Machine-learning estimates, not calculations

Compound; Space group; System; Theory; Result
zinc-blende AlAs; F-43m; Ga on Al's site next to interstitial Be; estimated DFT-HSE06; binding energy E_b (positive means attraction) for neutral pair from neutral constituents 0.16 eV
theta-Al2O3; No. 12; boron atom occupying an aluminum lattice site complexed with an oxygen-site vacancy; estimated DFT-HSE06; binding energy E_b (positive means attraction) for n-type limit, E_F = E_c 0.29 eV
4H-SiC; -; cadmium atom occupying a carbon lattice site complexed with silicon on the carbon site; estimated DFT-HSE06; binding energy E_b (positive means attraction) for Cd_C^+ + Si_C^0 ⇌ (Cd_C–Si_C)^+ 0.9 eV
monoclinic HfO2; P21/c; Lu on Hf's site next to interstitial Co; estimated DFT-HSE06; binding energy E_b (positive means attraction) for Lu_Hf^- + Co_i^0 ⇌ (Lu_Hf–Co_i)^- 0.21 eV
AlN; -; lutetium atom occupying an aluminum lattice site complexed with interstitial sodium; surrogate DFT-HSE06; binding energy E_b (positive means attraction) for E_F = E_v + E_g/2 0.19 eV
wurtzite BeO; P63mc; Li on Be's site next to P on Be's site; ML-estimated DFT-HSE06; binding energy E_b (positive means attraction) for neutral pair from neutral constituents 6.98 eV
InP; -; zirconium atom occupying an indium lattice site complexed with interstitial potassium; ML-predicted DFT-HSE06; binding energy E_b (positive means attraction) for neutral pair from neutral constituents -0.29 eV
tetragonal SrTiO3; I4/mcm; F on O's site next to F on O's site; ML-estimated DFT-HSE06; binding energy E_b (positive means attraction) for F_O^+ + F_O^+ ⇌ (F_O–F_O)^2+ -0.15 eV
α-quartz SiO2; -; boron atom occupying a silicon lattice site complexed with a niobium atom occupying a silicon lattice site; ML-DFT-HSE06; binding energy E_b (positive means attraction) for B_Si^- + Nb_Si^- ⇌ (B_Si–Nb_Si)^2- -0.49 eV
ZrSiO4; I41/amd; Ba on Si's site next to P on Si's site; ML-predicted DFT-HSE06; binding energy E_b (positive means attraction) for p-type limit, E_F = E_v -0.08 eV
monoclinic Ga2O3; -; cadmium atom occupying a gallium lattice site complexed with a lithium atom occupying a gallium lattice site; surrogate DFT-HSE06; binding energy E_b (positive means attraction) for Cd_Ga^- + Li_Ga^+ ⇌ (Cd_Ga–Li_Ga)^0 1 eV
cubic Y2O3; No. 206; nickel atom occupying an yttrium lattice site complexed with a titanium atom occupying an yttrium lattice site; ML-DFT-HSE06; binding energy E_b (positive means attraction) for Ni_Y^+ + Ti_Y^+ ⇌ (Ni_Y–Ti_Y)^2+ 0.24 eV
ZnO; -; fluorine atom occupying an oxygen lattice site complexed with an antimony atom occupying a zinc lattice site; estimated DFT-HSE06; binding energy E_b (positive means attraction) for F_O^+ + Sb_Zn^+ + 2 e⁻ ⇌ (F_O–Sb_Zn)^0 0.24 eV
Si; -; interstitial manganese complexed with interstitial manganese; estimated DFT-HSE06; binding energy E_b (positive means attraction) for Mn_i^0 + Mn_i^+ ⇌ (Mn_i–Mn_i)^+ 1.04 eV
ordered Hf0.5Zr0.5O2; No. 7; beryllium atom occupying a zirconium lattice site complexed with a titanium atom occupying a hafnium lattice site, an ordered alloy; ML-estimated DFT-HSE06; binding energy E_b (positive means attraction) for neutral pair from neutral constituents 0.44 eV
GaN; -; calcium atom occupying a gallium lattice site complexed with interstitial iron; surrogate DFT-HSE06; binding energy E_b (positive means attraction) for Ca_Ga^- + Fe_i^0 ⇌ (Ca_Ga–Fe_i)^- 0.36 eV
Si2N2O; No. 36; lutetium atom occupying a silicon lattice site complexed with a nitrogen-site vacancy; surrogate DFT-HSE06; binding energy E_b (positive means attraction) for Lu_Si^- + V_N^0 ⇌ (Lu_Si–V_N)^- 1.73 eV
zinc-blende GaSb; F-43m; N on Sb's site next to a vacancy of Ga; surrogate DFT-HSE06; binding energy E_b (positive means attraction) for n-type limit, E_F = E_c 0.42 eV
ZnTe; -; carbon atom occupying a tellurium lattice site complexed with a tellurium-site vacancy; estimated DFT-HSE06; binding energy E_b (positive means attraction) for neutral pair from neutral constituents 2.75 eV
romarchite (SnO); -; potassium atom occupying a tin lattice site complexed with a niobium atom occupying a tin lattice site; surrogate DFT-HSE06; binding energy E_b (positive means attraction) for neutral pair from neutral constituents 0.9 eV
InGaZnO4; No. 10; iron atom occupying a gallium lattice site complexed with a lanthanum atom occupying an indium lattice site, an ordered alloy; ML-DFT-HSE06; binding energy E_b (positive means attraction) for n-type limit, E_F = E_c 0.1 eV
MgO; Fm-3m; Sn on Mg's site next to Ti on Mg's site; ML-DFT-HSE06; binding energy E_b (positive means attraction) for Sn_Mg^- + Ti_Mg^0 + e⁻ ⇌ (Sn_Mg–Ti_Mg)^2- 0.49 eV
α-quartz GeO2; P3121; B on Ge's site next to interstitial Cr; estimated DFT-HSE06; binding energy E_b (positive means attraction) for n-type limit, E_F = E_c 0.78 eV
hexagonal La2O3; P-3m1; Mg on La's site next to N on O's site; ML-estimated DFT-HSE06; binding energy E_b (positive means attraction) for Mg_La^- + N_O^- ⇌ (Mg_La–N_O)^2- -0.14 eV
ZnSe; -; carbon atom occupying a selenium lattice site complexed with an indium atom occupying a zinc lattice site; surrogate DFT-HSE06; binding energy E_b (positive means attraction) for C_Se^- + In_Zn^+ ⇌ (C_Se–In_Zn)^0 0.81 eV
cubic BAs; No. 216; gallium atom occupying a boron lattice site complexed with a lanthanum atom occupying a boron lattice site; surrogate DFT-HSE06; binding energy E_b (positive means attraction) for Ga_B^0 + La_B^0 ⇌ (Ga_B–La_B)^0 -0.1 eV
zinc blende Si0.5Ge0.5; No. 216; bismuth atom occupying a germanium lattice site complexed with a phosphorus atom occupying a silicon lattice site, an ordered alloy; ML-estimated DFT-HSE06; binding energy E_b (positive means attraction) for Bi_Ge^+ + P_Si^+ + 2 e⁻ ⇌ (Bi_Ge–P_Si)^0 0.5 eV
baddeleyite (ZrO2); -; zinc atom occupying a zirconium lattice site complexed with interstitial oxygen; ML-DFT-HSE06; binding energy E_b (positive means attraction) for Zn_Zr^0 + O_i^2+ ⇌ (Zn_Zr–O_i)^2+ 1.27 eV
2H-WS2; -; chlorine atom occupying a sulfur lattice site complexed with a lutetium atom occupying a tungsten lattice site; ML-predicted DFT-HSE06; binding energy E_b (positive means attraction) for Cl_S^+ + Lu_W^- ⇌ (Cl_S–Lu_W)^0 0.9 eV
GaAs; -; carbon atom occupying an arsenic lattice site complexed with a chlorine atom occupying an arsenic lattice site; surrogate DFT-HSE06; binding energy E_b (positive means attraction) for neutral pair from neutral constituents 1.43 eV
CdTe; -; magnesium atom occupying a cadmium lattice site complexed with interstitial carbon; ML-predicted DFT-HSE06; binding energy E_b (positive means attraction) for n-type limit, E_F = E_c 0.3 eV